Surrogate-model predictions

Calculations on the +2 state of Si_O bound to a nearest-neighbour O vacancy in La2O3 (hexagonal) with ML-estimated r2SCAN yield a migration barrier of 1.79 eV.

Calculations on the Cl-on-Ge substitution next to the Ti-on-Ge substitution in germanium with surrogate HSE06 yield a fixed-charge binding energy (q = +1) of 0.95 eV.